Surrogate-model predictions

Calculations on yttrium tantalate (010) (P2/c) on top of magnesium pyrovanadate (001) (P1̄) with surrogate r²SCAN+rVV10 yield an interfacial work of separation of 1.85 J/m².
With surrogate r²SCAN+rVV10, we obtain for IrGe₄ (0001) (P3₁21) on top of gallium nitride (111)B (F4̄3m) (remark: this method failed a lab check: work of separation) an interfacial work of separation of 3.11 J/m².
With surrogate r²SCAN+rVV10, we obtain for palladium (111) (Fm3̄m) on top of strontium (0001) (P6₃/mmc) an interfacial work of separation of 3.07 J/m².
With surrogate r²SCAN+rVV10, we obtain for nickel germanide (101) (Pnma) on top of antimony selenide (101) (Pnma) (remark: this method failed a lab check: work of separation) an interfacial work of separation of 1.2 J/m².
Calculations on Hf₅Ge₃ (101̄0) (P6₃/mcm) on top of ZrMo₂ (110) (Fd3̄m) with surrogate r²SCAN+rVV10 yield an interfacial work of separation of 5.63 J/m².
Calculations on dinickel boride (211) (I4/mcm) on top of bismuth iridate (100) (Fd3̄m) with surrogate r²SCAN+rVV10 yield an interfacial work of separation of 1.95 J/m².
With surrogate r²SCAN+rVV10, we obtain for CaTi₂O₄ (021) (Cmcm) on top of tellurium (101̄0) (P3₁21) (remark: this method failed a lab check: work of separation) an interfacial work of separation of 2.11 J/m².
With surrogate r²SCAN+rVV10, we obtain for Fm-3m Na2Te(111) on F-43m GaN(110) an interfacial work of separation of 0.9 J/m².